Estimates for ideal, clean interfaces

Formula, Theory, Remark, Separation work [J/m2]
TbAs(100) (Fm-3m) on an AuBr(001) (P4_2/ncm) substrate, estimated r2SCAN+rVV10, this method failed a lab check: work of separation, 0.54
Fm-3m Ag(111) on Fmmm Cs2P3(111), estimated r2SCAN+rVV10, this method failed a lab check: work of separation, 0.52
P-62m TaN(10-11) on C2/m TaAs2(20-1), estimated r2SCAN+rVV10, -, 2.2
P-421c Pd4S(100) on P63/mmc Na3P(0001), estimated r2SCAN+rVV10, this method failed a lab check: work of separation, 1.73